Estimated by a model fitted to DFT

Fm-3m Cu(110) covered by P2_1/m HfTe3(001) was studied in surrogate r2SCAN+rVV10, where its separation work equals 1.34 J/m².

P4mm BaTiO3(100) covered by P-6m2 NbN(10-12) was studied in surrogate r2SCAN+rVV10 (remark: this method failed a lab check: work of separation), where its separation work equals 3 J/m².

Within surrogate r2SCAN+rVV10, Ag(111) on BaSO4(100) (baryte structure) (remark: this method failed a lab check: a work of adhesion's change between two substrates) is found to have an ideal work of separation (W_sep) of 0.42 J/m².

the FeSi-structured RhSi(110)/Nb(110) interface was studied in surrogate r2SCAN+rVV10 (remark: this method has passed no lab check, and failed one on pairs that react), where its ideal work of separation (W_sep) equals 3.95 J/m².

Within surrogate r2SCAN+rVV10, P4_2/nmc HfO2(101) covered by P2_1/m MoTe2(001) (remark: this method failed a lab check: work of separation) is found to have a separation work of 0.47 J/m².

Within surrogate r2SCAN+rVV10, Fm-3m Pt(100) covered by R32 Ni3Se2(10-11) is found to have a separation work of 2.49 J/m².

Pnna BiNbO4(110) covered by P4_2/mnm MoO2(100) was studied in surrogate r2SCAN+rVV10 (remark: this method failed a lab check: work of separation), where its separation work equals 1.65 J/m².

P6/mmm NbB2(10-11) covered by Im-3m Mo(110) was studied in surrogate r2SCAN+rVV10, where its separation work equals 4.5 J/m².

Within surrogate r2SCAN+rVV10, the tugarinovite-structured WO2(100)/Pt3Sn(111) interface (remark: this method has passed no lab check, and failed one on pairs that react) is found to have an ideal work of separation (W_sep) of 1.9 J/m².

R-3m RbHoS2(10-14) covered by P6/mmm BaAg5(10-10) was studied in surrogate r2SCAN+rVV10 (remark: this method failed a lab check: work of separation), where its separation work equals 0.91 J/m².

P-4m2 Si3Ge(112) [diamond structure (110)] covered by F-43m NdPdBi(110) was studied in surrogate r2SCAN+rVV10, where its separation work equals 1.86 J/m².

Within surrogate r2SCAN+rVV10, Pna2_1 ZnSiN2(100) covered by R-3m HgIn(10-14) (remark: this method failed a lab check: work of separation) is found to have a separation work of 1.4 J/m².

Within surrogate r2SCAN+rVV10, P6_3/mmc Zn(0001) covered by I4_1/amd Sn(110) is found to have a separation work of 1.01 J/m².

P4_2/nmc HfO2(101) covered by Pm-3n Nb3Pt(111) was studied in surrogate r2SCAN+rVV10 (remark: this method failed a lab check: work of separation), where its separation work equals 2.35 J/m².

P2_1/c MoO2(100) covered by Cmcm CrB(021) was studied in surrogate r2SCAN+rVV10, where its separation work equals 3.23 J/m².

Within surrogate r2SCAN+rVV10, Fm-3m KF(100) covered by Pnma Ir2Si(001) (remark: this method failed a lab check: work of separation) is found to have a separation work of 0.44 J/m².

I4/mmm Gd2BiO2(103) covered by P-6m2 MoP(10-10) was studied in surrogate r2SCAN+rVV10, where its separation work equals 1.47 J/m².

Within surrogate r2SCAN+rVV10, Pm-3m VIr3(110) covered by Im-3m V(110) is found to have a separation work of 6 J/m².

I-42d ZnSiAs2(110) on R-3m RbLaO2(10-14) was studied in surrogate r2SCAN+rVV10, where its separation work equals 0.43 J/m².

Within surrogate r2SCAN+rVV10, Cmcm Pd3S(001) on Imm2 Cu2GeTe3(010) is found to have a separation work of 1.5 J/m².

Within surrogate r2SCAN+rVV10, F-43m AlP(110) covered by I4/mcm Ir3Si(101) (remark: this method failed a lab check: work of separation) is found to have a separation work of 2.8 J/m².

Within surrogate r2SCAN+rVV10, Cmce P(010) covered by I4_1/a BaWO4(101) is found to have a separation work of 0.28 J/m².

P2_1/c ZrO2(11-1) covered by C2/c Y2GeO5(10-1) was studied in surrogate r2SCAN+rVV10, where its separation work equals 1.65 J/m².

Pm-3m TiTc(100) covered by P-3m1 Ag2F(01-11) was studied in surrogate r2SCAN+rVV10, where its separation work equals 3.02 J/m².

Within surrogate r2SCAN+rVV10, Pna2_1 ZnCl2(110) covered by R-3m Al4C3(0001) is found to have a separation work of 0.48 J/m².

Pm-3m YbIn(111) covered by Cmce Ga(100) was studied in surrogate r2SCAN+rVV10, where its separation work equals 1.79 J/m².

Within surrogate r2SCAN+rVV10, P6_3mc CdS(0001)B covered by Fm-3m Au(110) (remark: this method failed a lab check: work of separation) is found to have a separation work of 1.28 J/m².

Fm-3m LuS(100) on Pm-3m ScAl3(110) was studied in surrogate r2SCAN+rVV10, where its separation work equals 1.31 J/m².

Within surrogate r2SCAN+rVV10, Fm-3m LaP(100) covered by Pm-3m RuAl(100) (remark: this method failed a lab check: work of separation) is found to have a separation work of 4.38 J/m².

Zr(0001) on MgO(001) (rock salt structure) was studied in surrogate r2SCAN+rVV10 (remark: this method failed a lab check: a work of adhesion's change between two substrates), where its ideal work of separation (W_sep) equals 1.31 J/m².

Within surrogate r2SCAN+rVV10, P6_3/mmc Tc(10-11) covered by P6_222 TaGe2(10-10) is found to have a separation work of 4.39 J/m².

I4_1/amd Mg2NF(101) covered by Pnma PrScO3(100) was studied in surrogate r2SCAN+rVV10, where its separation work equals 1.35 J/m².